ML estimates for possibly hypothetical materials (not simulated directly):

ML-r²SCAN+rVV10 with HSE06 band edges gives the Cu(111)/KBr(001) interface an n-type barrier height of 2.43 eV.